Values estimated by a neural network for materials that may not exist (not calculations):

According to ML-DFT (r2SCAN), MgLuNa2F7 (space group P4/n, No. 85) has a hole effective mass mh* of 13.1 m_e. At the ML-r2SCAN+rVV10 level, Na2Cd(SeCN)4·2H2O (space group C2/c, No. 15) shows a hole effective mass mh* of 3.8 m_e. According to ML-r2SCAN+rVV10, Cd5Si3Hg3Te14 (space group P312, No. 149) has a hole effective mass mh* of 0.79 m_e. According to ML-DFT (r2SCAN), Ag3GaSnO5 (space group Cmc21) has a hole effective mass mh* of 3.01 m_e.